Machine-learning estimates, not calculations

diamond-cubic Ge in Fd-3m, substitutional As on the Ge site next to the Zn_Ge substitutional defect by surrogate HSE06 => fixed-charge binding energy for As_Ge(+1) + Zn_Ge(-2) → As_Ge–Zn_Ge(-1) 0.87 eV
hexagonal La2O3 in P-3m1, W atom occupying a La site beside S in place of one O atom by ML-HSE06 => binding energy (Fermi level at the conduction band's bottom) 1.19 eV